Machine-learning estimates, not calculations

crystal & theory & remark & result \\
\hline
Pm-3n W(110) on R-3m PdCoO2(01-12) & ML-estimated r2SCAN+rVV10 & - & separation work 3.57 J/m2 \\
I4/mmm NbPd3(112) on top of Cmcm YSi(010) & ML-estimated r2SCAN+rVV10 & - & separation work 2.77 J/m2 \\
Fm-3m DyH2(111) on top of Pnma SrCaGe(001) & ML-estimated r2SCAN+rVV10 & this method failed a lab check: work of separation & separation work 0.93 J/m2 \\
Pm-3m TmTl(110) on top of Pnma Co2Si(100) & ML-estimated r2SCAN+rVV10 & - & separation work 3.49 J/m2 \\
P-6m2 ZrTe(10-10) on top of P4/nmm LaOF(100) & ML-estimated r2SCAN+rVV10 & this method failed a lab check: work of separation & separation work 0.45 J/m2 \\
Fm-3m Cu(110) on top of Fm-3m RbI(110) & ML-estimated r2SCAN+rVV10 & this method failed a lab check: work of separation & separation work 0.48 J/m2 \\
Fm-3m Co2FeAl(110) on top of Fd-3m Y2Ti2O7(110) & ML-estimated r2SCAN+rVV10 & this method failed a lab check: work of separation & separation work 1.06 J/m2 \\
R-3m BaSiF6(11-20) on top of P-1 In4Sn3O12(001) & ML-estimated r2SCAN+rVV10 & - & separation work 0.41 J/m2 \\
P21/c TaON(100) on top of R-3c NdAlO3(11-20) & ML-estimated r2SCAN+rVV10 & - & separation work 1.8 J/m2 \\
Fm-3m TiN(100) on top of Pmn21 Ag3PS4(100) & ML-estimated r2SCAN+rVV10 & this method failed a lab check: work of separation & separation work 0.89 J/m2 \\
Pm-3m RbAu(110) on top of P3221 SiO2(10-11) & ML-estimated r2SCAN+rVV10 & - & separation work 1.51 J/m2 \\
Pnma Ni3B(001) on top of I4/mcm BaTe2(112) & ML-estimated r2SCAN+rVV10 & this method failed a lab check: work of separation & separation work 1.97 J/m2 \\
Sr(111)/V-terminated V3Si(111) (A15 structure) stack & ML-estimated r2SCAN+rVV10 & this method has passed no lab check, and failed one on pairs that react & ideal work of separation (W_sep) 1.66 J/m2 \\
P4/mmm FePt(101) on P6/mmm ScB2(0001) & ML-estimated r2SCAN+rVV10 & - & separation work 4.5 J/m2 \\
Fm-3m Rh(111) on top of P4/mcc NbTe4(110) & ML-estimated r2SCAN+rVV10 & - & separation work 1.75 J/m2 \\
Be(0001)/TaN-terminated TaN(10−11) (tungsten carbide structure) stack & ML-estimated r2SCAN+rVV10 & this method has passed no lab check, and failed one on pairs that react & ideal work of separation (W_sep) 3.37 J/m2 \\
Pmmn Cu3Sn(001) on Pnnm RuAs2(010) & ML-estimated r2SCAN+rVV10 & this method failed a lab check: work of separation & separation work 1.87 J/m2 \\
P63/mmc Tc(10-10) on top of R-3m Bi(01-12) & ML-estimated r2SCAN+rVV10 & - & separation work 2.39 J/m2 \\
C2/c BiO2(100) on Fd-3m C(110) & ML-estimated r2SCAN+rVV10 & - & separation work 0.52 J/m2 \\
Cmcm SrSn(001) on top of I4/mmm WSi2(001) & ML-estimated r2SCAN+rVV10 & - & separation work 1.59 J/m2 \\
P6/mmm VB2(10-11) on top of Immm Nb3B4(101) & ML-estimated r2SCAN+rVV10 & - & separation work 3.7 J/m2 \\
P4/mbm Nb3B2(110) on top of P42/mnm IrO2(100) & ML-estimated r2SCAN+rVV10 & - & separation work 5.68 J/m2 \\
Pm-3m HoHg(110) on top of Im-3m Li(110) & ML-estimated r2SCAN+rVV10 & - & separation work 1.49 J/m2 \\
Fm-3m Rh(110) on top of P21/m PbTi3O7(001) & ML-estimated r2SCAN+rVV10 & this method failed a lab check: work of separation & separation work 1.69 J/m2 \\